{"formula": "PbSnO3/AgNbO3 interface on a (001) NaNbO3 substrate", "xc": "an ML model of a dielectric-dependent hybrid + SOC", "remark": "this method failed a lab check", "conduction band offset Ec(AgNbO3) − Ec(PbSnO3) [eV]": -0.76}
{"formula": "KTa0.25Sb0.75O3/AgNbO3 on SrTiO3(001)", "xc": "an ML model of a dielectric-dependent hybrid + SOC", "remark": "this method failed a lab check", "conduction band offset Ec(AgNbO3) − Ec(KTa0.25Sb0.75O3) [eV]": 0.03}
{"formula": "PbSnO3/YInO3 on PbTiO3(001)", "xc": "an ML model of a dielectric-dependent hybrid + SOC", "remark": "this method failed a lab check", "conduction band offset Ec(YInO3) − Ec(PbSnO3) [eV]": 1.35}
{"formula": "SrHf0.5Ge0.5O3/SrSnO3 interface on a (001) GdScO3 substrate", "xc": "an ML model of a dielectric-dependent hybrid + SOC", "remark": "this method failed a lab check", "conduction band offset Ec(SrSnO3) − Ec(SrHf0.5Ge0.5O3) [eV]": -2.72}
{"formula": "β-(Al0.25Ga0.75)2O3/β-Al0.25In0.25Ga1.5O3 interface on a (−201) β-AlGaO3 substrate", "xc": "an ML model of a dielectric-dependent hybrid + SOC", "remark": "this method failed a lab check", "conduction band offset Ec(β-Al0.25In0.25Ga1.5O3) − Ec(β-Al0.5Ga1.5O3) [eV]": -0.31}
{"formula": "β-(Al0.25Ga0.75)2O3/β-Al1.25In0.25Ga0.5O3 interface on a (−201) β-In0.25Ga1.75O3 substrate", "xc": "an ML model of a dielectric-dependent hybrid + SOC", "remark": "this method failed a lab check", "conduction band offset Ec(β-Al1.25In0.25Ga0.5O3) − Ec(β-Al0.5Ga1.5O3) [eV]": 0.46}
{"formula": "YScO3/SrSnO3 interface on a (001) SrHf0.5Ti0.5O3 substrate", "xc": "an ML model of a dielectric-dependent hybrid + SOC", "remark": "this method failed a lab check", "conduction band offset Ec(SrSnO3) − Ec(YScO3) [eV]": -2.99}
{"formula": "BaTiO3/PbTiO3 interface on a (001) LSAT substrate", "xc": "an ML model of a dielectric-dependent hybrid + SOC", "remark": "this method failed a lab check", "conduction band offset Ec(PbTiO3) − Ec(BaTiO3) [eV]": 0.07}
{"formula": "KNbO3/CaTiO3 interface on a (001) LaAlO3 substrate", "xc": "an ML model of a dielectric-dependent hybrid + SOC", "remark": "this method failed a lab check", "conduction band offset Ec(CaTiO3) − Ec(KNbO3) [eV]": 1.01}
{"formula": "YGa0.25Lu0.75O3/BiScO3 interface on a (001) PbTiO3 substrate", "xc": "an ML model of a dielectric-dependent hybrid + SOC", "remark": "this method failed a lab check", "conduction band offset Ec(BiScO3) − Ec(YGa0.25Lu0.75O3) [eV]": -1.96}
{"formula": "SrHf0.75Ti0.25O3/Ba0.5Pb0.5SnO3 interface on a (001) SrTiO3 substrate", "xc": "an ML model of a dielectric-dependent hybrid + SOC", "remark": "this method failed a lab check", "conduction band offset Ec(Ba0.5Pb0.5SnO3) − Ec(SrHf0.75Ti0.25O3) [eV]": -1.36}
{"formula": "β-(In0.25Ga0.75)2O3/β-(In0.125Ga0.875)2O3 interface on a (010) β-In0.25Ga1.75O3 substrate", "xc": "an ML model of a dielectric-dependent hybrid + SOC", "remark": "this method failed a lab check", "conduction band offset Ec(β-In0.25Ga1.75O3) − Ec(β-In0.5Ga1.5O3) [eV]": 0.22}